Estimates, from a fitted model

Columns: ML-estimated band gap [eV]; ML-estimated average atomic volume [Å^3]; ML-estimated melting point [K]
Zn0.94Cu0.06Bi2O6 1.7 12.79 1211
CsTlSe2 1.7 34.8 850
BaY2NiS5 1.3 22.1 1793
In0.3Ga0.7CuSe2 1.4 22.5 1245
Ag2CdSe4Si 2.0 25.0 1115
NaTa3Mo2O12 1.9 12.00 1768
AgCu2PS2.8Se1.2 2.1 19.60 976
GaSb0.57As0.43 0.75 25.7 1102
Mg0.95Co0.05O 5.1 9.40 2565
Cd4GaAgS6 2.3 23.4 1359
Ba2YSbPt2O10 2.2 14.05 1726
AgGaSiS4 3.4 21.4 1135
Sr8Bi5O15Cl 3.1 18.68 1577
Ba17P3ZnN17 1.0 23.0 1258
VLi(BrO4)2 2.7 13.85 555
Li3Cu20Te13 0.8 19.67 1134
O13Pd2Te3V2 1.8 13.56 1017
NaYbTe2 (R-3m) 1.5 30.5 1366
Cs2NaVBr6 2.2 32.9 858
Cs0.95Rb0.05Ag7Se4 0.63 23.6 1090
N2H8TeCl5.9Br0.1 3.0 15.85 382
BiZnAsO (R-3m) 0.66 20.1 965
K0.95Na0.05Br 7.1 35.6 953
Pb0.91In0.09O2 (P4_2/mnm) 1.8 13.81 1343